What's the ML-estimated formation enthalpy of Ca$_3$MgBr$_2$Cl$_6$? It's -2.31 eV per atom.

In the case of HoBrO, the room-temperature ML-estimated ΔH_f is -3.31 eV/atom.

If I recall correctly, Ba$_4$Te$_3$ has an ML-estimated formation enthalpy of -1.8 eV atom⁻¹.

"HgSb$_2$PF$_{17}$","ML-estimated formation enthalpy","-2.3 eV/atom"

The ML-estimated heat of formation of Rb2GeB2F10 is -3.0 eV/atom at ambient temperature.

HfAl$_{0.98}$Zn$_{2.02}$ is known to have a room-temperature ML-estimated formation enthalpy of -0.38 eV atom⁻¹.

The ML-estimated formation enthalpy of Sr2Ir3 (R-3c) equals -0.33 eV per atom.

Chapter 3 focuses on Ni$_5$Sb$_3$, with an ML-estimated ΔH_f of -0.25 eV per atom.

The ML-estimated formation enthalpy of MgAl is -0.14 eV per atom at ambient temperature.

This thesis concerns Co0.8Fe0.2O, which has an ML-estimated formation enthalpy of -1.4 eV/atom.